Estimated by a model fitted to DFT

orthorhombic YSi (001)/tetragonal Nb3Si (100) by ML-estimated r2SCAN+rVV10 → work of separation 2.9 J/m²
rhombohedral RbTbSe2 (10-14)/rhombohedral Ca2PI (10-14) by ML-estimated r2SCAN+rVV10 → work of separation 0.92 J/m²
D0a TaNi3 (001)/hexagonal CdS (10-10) by ML-estimated r2SCAN+rVV10 (remark: this method failed a lab check: work of separation) → work of separation 1.79 J/m²
cubic RuAl (111)/rhombohedral MgPSe3 (0001) by ML-estimated r2SCAN+rVV10 (remark: this method failed a lab check: work of separation) → work of separation 2.47 J/m²
hexagonal Dy (0001)/cubic Mg2Ge (110) by ML-estimated r2SCAN+rVV10 (remark: this method failed a lab check: work of separation) → work of separation 1.83 J/m²
orthorhombic TlAgTe (001)/rhombohedral MnTiO3 (0001) by ML-estimated r2SCAN+rVV10 → work of separation 0.85 J/m²
tetragonal NbP (101)/fcc Cu (100) by ML-estimated r2SCAN+rVV10 → work of separation 3.07 J/m²
cubic YPt3 (111)/trigonal CaI2 (0001) by ML-estimated r2SCAN+rVV10 (remark: this method failed a lab check: work of separation) → work of separation 0.45 J/m²
tetragonal FePt (101)/hexagonal TaSi2 (10-11) by ML-estimated r2SCAN+rVV10 → work of separation 3.66 J/m²
I-4 Ni3P(101) on C2/m TaAs2(10-1) by ML-estimated r2SCAN+rVV10 → work of separation 2.32 J/m²
R-3c Cr2O3(0001) on Cmc21 Si2N2O(010) by ML-estimated r2SCAN+rVV10 → work of separation 2.63 J/m²
cubic BaZrO3 (110)/cubic BaSnO3 (110) by ML-estimated r2SCAN+rVV10 → work of separation 3.34 J/m²
hexagonal Tm (10-11)/orthorhombic PdGe (111) by ML-estimated r2SCAN+rVV10 → work of separation 3.65 J/m²
P-6m2 MoC(10-10) on Pm-3m NiAl(110) by ML-estimated r2SCAN+rVV10 → work of separation 4.01 J/m²
tetragonal Mo3B2 (100)/rhombohedral CsGeI3 (11-20) by ML-estimated r2SCAN+rVV10 (remark: this method failed a lab check: work of separation) → work of separation 1.82 J/m²
Pbcn W2C(101) on P63/mcm Hf5Ge3(0001) by ML-estimated r2SCAN+rVV10 → work of separation 4.57 J/m²